Estimated by a model fitted to DFT

ML-predicted r2SCAN+rVV10 run on film of orthorhombic Ag₃AsS₄ (110) on monoclinic Ba₃P₁₄ (010) finished: work of interfacial separation = 0.67 J m⁻²
ML-predicted r2SCAN+rVV10 run on film of cubic LuMg (100) on cubic PbTiO₃ (100) (remark: this method failed a lab check: work of separation) finished: work of interfacial separation = 3.02 J m⁻²
ML-predicted r2SCAN+rVV10 run on Pna21 LiB3O5(100) on I41/a BaWO4(101) finished: work of interfacial separation = 0.88 J m⁻²
ML-predicted r2SCAN+rVV10 run on P63/mmc Er(0001) on Fm-3m Na2S(111) (remark: this method failed a lab check: work of separation) finished: work of interfacial separation = 0.62 J m⁻²
ML-predicted r2SCAN+rVV10 run on Pb (111) in contact with Ta-terminated tungsten carbide-type TaN (0001) (remark: this method has passed no lab check, and failed one on pairs that react) finished: work of separation (WoS) = 2.97 J m⁻²
ML-predicted r2SCAN+rVV10 run on film of wurtzite-stannite Cu₂HgSiSe₄ (010) on M-GdNbO₄ (221̄) finished: work of interfacial separation = 0.67 J m⁻²
ML-predicted r2SCAN+rVV10 run on film of cubic Yb (111) on hexagonal Hf (101̄1) finished: work of interfacial separation = 2.28 J m⁻²
ML-predicted r2SCAN+rVV10 run on R3m InSe(0001) on Pnma LaYO3(110) finished: work of interfacial separation = 0.29 J m⁻²
ML-predicted r2SCAN+rVV10 run on Na (110) in contact with BeAl₂O₄ (101) (remark: this method failed a lab check: a work of adhesion's change between two substrates) finished: work of separation (WoS) = 0.92 J m⁻²
ML-predicted r2SCAN+rVV10 run on film of cubic La (111) on hexagonal Pr (0001) finished: work of interfacial separation = 1.91 J m⁻²
ML-predicted r2SCAN+rVV10 run on P-6m2 LiPd(10-10) on R-3m NaLuS2(10-14) (remark: this method failed a lab check: work of separation) finished: work of interfacial separation = 1.3 J m⁻²
ML-predicted r2SCAN+rVV10 run on film of tetragonal BaSrTi₂O₆ (100) [perovskite (110)] on monoclinic Ga₂O₃ (100) finished: work of interfacial separation = 0.73 J m⁻²
ML-predicted r2SCAN+rVV10 run on film of cubic TaC (100) on cubic In₂O₃ (100) (remark: this method failed a lab check: work of separation) finished: work of interfacial separation = 1.54 J m⁻²
ML-predicted r2SCAN+rVV10 run on film of hexagonal C (0001) on tetragonal KAlF₄ (001) (remark: this method failed a lab check: work of separation) finished: work of interfacial separation = 0.16 J m⁻²
ML-predicted r2SCAN+rVV10 run on film of hexagonal Hf (0001) on cubic PtAl (111) finished: work of interfacial separation = 4.46 J m⁻²
ML-predicted r2SCAN+rVV10 run on film of orthorhombic perovskite SrNbO₃ (010) on cubic HfN (100) finished: work of interfacial separation = 1.88 J m⁻²
ML-predicted r2SCAN+rVV10 run on Ca (111) in contact with HfSi₂ (111) (remark: this method has passed no lab check, and failed one on pairs that react) finished: work of separation (WoS) = 2.29 J m⁻²
ML-predicted r2SCAN+rVV10 run on film of trigonal Ag₂F (011̄1) on cubic NaBr (100) (remark: this method failed a lab check: work of separation) finished: work of interfacial separation = 0.49 J m⁻²
ML-predicted r2SCAN+rVV10 run on film of cubic Pd₃Sn (110) on tetragonal WB (001) finished: work of interfacial separation = 3.62 J m⁻²
ML-predicted r2SCAN+rVV10 run on film of tetragonal TiAl (001) on high-temperature hexagonal BaAl₂O₄ (0001) (remark: this method failed a lab check: work of separation) finished: work of interfacial separation = 2.06 J m⁻²
ML-predicted r2SCAN+rVV10 run on film of hexagonal Ru (101̄0) on trigonal Te (101̄0) (remark: this method failed a lab check: work of separation) finished: work of interfacial separation = 2.84 J m⁻²
ML-predicted r2SCAN+rVV10 run on film of D03 LaMg₃ (110) on pyrochlore Gd₂Ti₂O₇ (110) (remark: this method failed a lab check: work of separation) finished: work of interfacial separation = 1.49 J m⁻²
ML-predicted r2SCAN+rVV10 run on film of orthorhombic Ni₃B (010) on tetragonal MoO₂ (100) finished: work of interfacial separation = 2.13 J m⁻²
ML-predicted r2SCAN+rVV10 run on film of hexagonal AuSn (0001) on rhombohedral Y₂C (0001) finished: work of interfacial separation = 3.2 J m⁻²